compound; functional; remark; n-SBH [eV]
Ga(010)–single-layer SnSe2 interface; ML-r²SCAN+rVV10 with HSE06 band edges; this method failed a lab check; 0.37
monolayer antimonene on Ni(100); ML-r²SCAN+rVV10 with HSE06 band edges; this method failed a lab check; 0.94
monolayer WSi2N4 on Td-WTe2; ML-r²SCAN+rVV10 with HSE06 band edges; this method failed a lab check; 1.58
W(111)–single-layer arsenene interface; ML-r²SCAN+rVV10 with HSE06 band edges; this method failed a lab check; 1.19
monolayer WSe2 on Cu3Au(111); ML-r²SCAN+rVV10 with HSE06 band edges; this method failed a lab check; 0.73
NbSe2–single-layer PtSe2 interface; ML-r²SCAN+rVV10 with HSE06 band edges; this method failed a lab check; 1.34
monolayer Bi2Te3 on VS2; ML-r²SCAN+rVV10 with HSE06 band edges; this method failed a lab check; 0.26
monolayer PtTe2 on Cr(100); ML-r²SCAN+rVV10 with HSE06 band edges; this method failed a lab check; 1.18
Pd(110)–single-layer SnS2 interface; ML-r²SCAN+rVV10 with HSE06 band edges; this method failed a lab check; 0.39
Pb(100)–single-layer α-In2Se3 (tetrahedral In down) interface; ML-r²SCAN+rVV10 with HSE06 band edges; this method failed a lab check; 0.16
WSi2(110)–single-layer MoSe2 interface; ML-r²SCAN+rVV10 with HSE06 band edges; this method failed a lab check; 0.60
monolayer SnSe on Pb(110); ML-r²SCAN+rVV10 with HSE06 band edges; this method failed a lab check; 0.60
PdBi2–single-layer PdSe2 interface; ML-r²SCAN+rVV10 with HSE06 band edges; this method failed a lab check; 0.62
TiC(100)–single-layer MoSi2N4 interface; ML-r²SCAN+rVV10 with HSE06 band edges; this method failed a lab check; 0.77
VN(100)–single-layer PdSe2 interface; ML-r²SCAN+rVV10 with HSE06 band edges; this method failed a lab check; 0.55
Rh(111)–single-layer MoS2 interface; ML-r²SCAN+rVV10 with HSE06 band edges; this method failed a lab check; 0.86